# Estimates from a network trained on simulations for known or invented materials

With ML-DFT-r2SCAN, we obtain for the Zr<sub>6</sub>FeAl<sub>2</sub>/GaN(000-1) contact an interface energy of -0.8 J/m2.